Rough figures, taken from calculations and perturbed at random

- A-type lanthanum oxide, pair made of interstitial H and N incorporated on the O sublattice: approximate HSE pair binding energy (energy cost of separating the pair) for N_O′ + Hᵢ• -> (N_O-Hᵢ)× 1.34 eV
- alpha-quartz silica (P3₂21, No. 154), pair made of an O monovacancy and Mg incorporated on the Si sublattice: approximate HSE pair binding energy (energy cost of separating the pair) for Mg_Si′ + V_O× -> (Mg_Si-V_O)′ 2.81 eV
- tetragonal rutile tin dioxide, pair made of Zn incorporated on the Sn sublattice and Sb incorporated on the Sn sublattice: approximate HSE pair binding energy (energy cost of separating the pair) for Sb_Sn• + Zn_Sn× -> (Sb_Sn-Zn_Sn)• 0.42 eV
- diamond cubic Si (Fd-3m), N on Si's site next to interstitial H: approximate HSE pair binding energy (energy cost of separating the pair) for N_Si′ + Hᵢ• -> (N_Si-Hᵢ)× 2.54 eV
- hafnium oxide (Pca2₁, No. 29), pair made of Y incorporated on the Hf sublattice and Ti incorporated on the Hf sublattice: approximate HSE pair binding energy (energy cost of separating the pair) for neutral pair from neutral constituents 0.36 eV
- theta-alumina, pair made of an O monovacancy and N incorporated on the O sublattice: approximate HSE pair binding energy (energy cost of separating the pair) for neutral pair from neutral constituents 1.53 eV
- rock-salt magnesium oxide, pair made of Na incorporated on the Mg sublattice and Na incorporated on the Mg sublattice: approximate HSE pair binding energy (energy cost of separating the pair) for E_F at midgap -0.2 eV
- h-boron nitride (P6₃/mmc, No. 194), pair made of interstitial H and a B-on-N antisite: approximate HSE pair binding energy (energy cost of separating the pair) for B_N× + Hᵢ• -> (B_N-Hᵢ)• 0.26 eV